Properties predicted by machine learning for materials that may not exist:

## glassy Ti–Ta–Si–O (27.2 at.% Ti, 3.3 at.% Ta, 2.3 at.% Si and 67.2 at.% O)
ML-HSE06 results
remark: a learned potential made the glass
estimated E_gap (incl. tail states): 3.88 eV

## amorphous As59Sc41 oxide
ML-HSE06 results
remark: a learned potential made the glass
estimated E_gap (incl. tail states): 4.82 eV

## amorphous Si45Rh28Ta27 oxide
ML-HSE06 results
remark: a learned potential made the glass
estimated E_gap (incl. tail states): 4.47 eV

## glassy Si–Al–Ta–Ti–O (13.4 at.% Si, 9.4 at.% Al, 8.7 at.% Ta, 2 at.% Ti and 66.6 at.% O)
ML-r²SCAN results
remark: a learned potential made the glass
estimated E_gap (incl. tail states): 3.41 eV

## glassy SbTeSe (atomic ratio Sb:Te:Se = 13:13:74)
ML-r²SCAN+D3 results
remark: a learned potential made the glass
estimated band gap (tail states excluded): 1.10 eV

## amorphous Si10Ge7Te67Se16
ML-HSE06 results
remark: a learned potential made the glass
estimated band gap (tail states excluded): 1.46 eV

## glassy La–Si–Y–Ta–O (13.6 at.% La, 13.3 at.% Si, 5.4 at.% Y, 3.6 at.% Ta and 64.1 at.% O)
ML-r²SCAN results
remark: a learned potential made the glass
estimated E_gap (incl. tail states): 4.36 eV

## glassy Si–Mg–Ti–O (20.8 at.% Si, 15.4 at.% Mg, 2.3 at.% Ti and 61.5 at.% O)
ML-r²SCAN results
remark: a learned potential made the glass
estimated E_gap (incl. tail states): 3.30 eV

## glassy Ta–Si–Al–Ti–O–N (13.3 at.% Ta, 12 at.% Si, 7.5 at.% Al, 1.4 at.% Ti, 54.6 at.% O and 11.2 at.% N)
ML-r²SCAN results
remark: a learned potential made the glass
estimated E_gap (incl. tail states): 2.73 eV

## glassy GaGeSeS (atomic ratio Ga:Ge:Se:S = 12:22:17:49)
ML-HSE06 results
remark: a learned potential made the glass
estimated band gap (tail states excluded): 2.62 eV

## glassy AsSeS (atomic ratio As:Se:S = 29:42:29)
ML-HSE06 results
remark: a learned potential made the glass
estimated band gap (tail states excluded): 2.40 eV

## glassy NbSiSe (atomic ratio Nb:Si:Se = 9:32:59)
ML-HSE06 results
remark: a learned potential made the glass
estimated band gap (tail states excluded): 2.43 eV

## glassy Si–Al–O–N (21.7 at.% Si, 16.4 at.% Al, 49.5 at.% O and 12.4 at.% N)
ML-r²SCAN results
remark: a learned potential made the glass
estimated E_gap (incl. tail states): 3.75 eV

## amorphous Ge32Si6Se62
ML-HSE06 results
remark: a learned potential made the glass
estimated band gap (tail states excluded): 2.18 eV

## glassy GaSiSeS (atomic ratio Ga:Si:Se:S = 28:15:43:14)
ML-r²SCAN+D3 results
remark: a learned potential made the glass
estimated band gap (tail states excluded): 2.15 eV

## glassy SiSeS (atomic ratio Si:Se:S = 6:55:39)
ML-r²SCAN+D3 results
remark: a learned potential made the glass
estimated band gap (tail states excluded): 1.96 eV

## amorphous Si38Ga11P4S18Se29
ML-HSE06 results
remark: a learned potential made the glass
estimated band gap (tail states excluded): 2.40 eV

## glassy Si–La–Ta–O (24.4 at.% Si, 7.9 at.% La, 2.1 at.% Ta and 65.7 at.% O)
ML-HSE06 results
remark: a learned potential made the glass
estimated E_gap (incl. tail states): 5.66 eV

## melt-quenched amorphous Ga–As–S (16 at.% Ga, 8 at.% As and 76 at.% S)
ML-HSE06 results
remark: a learned potential made the glass
estimated band gap (tail states excluded): 2.34 eV

## glassy Si–Al–Mg–O (17.1 at.% Si, 10.9 at.% Al, 10.9 at.% Mg and 61.2 at.% O)
ML-r²SCAN results
remark: a learned potential made the glass
estimated E_gap (incl. tail states): 4.29 eV

## glassy GaGeTeSe (atomic ratio Ga:Ge:Te:Se = 13:16:46:25)
ML-HSE06 results
remark: a learned potential made the glass
estimated band gap (tail states excluded): 1.49 eV

## amorphous Mg49Si25Zr26 oxynitride with 28% N
ML-HSE06 results
remark: a learned potential made the glass
estimated E_gap (incl. tail states): 3.85 eV

## glassy SiSbSe (atomic ratio Si:Sb:Se = 23:25:52)
ML-HSE06 results
remark: a learned potential made the glass
estimated band gap (tail states excluded): 2.18 eV

## amorphous Si50Mg31Ta19 oxide
ML-HSE06 results
remark: a learned potential made the glass
estimated E_gap (incl. tail states): 5.18 eV

## glassy Si–Y–Ti–O–N (24.1 at.% Si, 9.7 at.% Y, 2.2 at.% Ti, 57.6 at.% O and 6.4 at.% N)
ML-HSE06 results
remark: a learned potential made the glass
estimated E_gap (incl. tail states): 4.15 eV

## amorphous Si79Sc13Mg8 oxynitride with 15% N
ML-r²SCAN results
remark: a learned potential made the glass
estimated E_gap (incl. tail states): 3.56 eV

## glassy GaAsTe (atomic ratio Ga:As:Te = 18:14:68)
ML-HSE06 results
remark: a learned potential made the glass
estimated band gap (tail states excluded): 1.33 eV

## amorphous Si49Al29Y22 oxide
ML-HSE06 results
remark: a learned potential made the glass
estimated E_gap (incl. tail states): 5.74 eV

## glassy La–Si–O–N (19.7 at.% La, 19.7 at.% Si, 43.6 at.% O and 17 at.% N)
ML-HSE06 results
remark: a learned potential made the glass
estimated E_gap (incl. tail states): 4.23 eV

## glassy SiAsSe (atomic ratio Si:As:Se = 8:23:69)
ML-HSE06 results
remark: a learned potential made the glass
estimated band gap (tail states excluded): 2.35 eV

## amorphous Si21Sb6Se64Te9
ML-r²SCAN+D3 results
remark: a learned potential made the glass
estimated band gap (tail states excluded): 1.78 eV

## glassy GeSbS (atomic ratio Ge:Sb:S = 14:21:65)
ML-r²SCAN+D3 results
remark: a learned potential made the glass
estimated band gap (tail states excluded): 1.95 eV